# ML estimates (not simulated directly)

formula	space group	method	result
Na10Sr3Ge3S16	Pmna	ML-r2SCAN+rVV10	κ$_{L}$ (avg., isotopically pure, 300 K, r2SCAN-BTE) 0.8 W/(m K)
Ti$_{5}$C$_{4}$N	Immm, No. 71	ML-DFT (r2SCAN)	shear modulus 210 GPa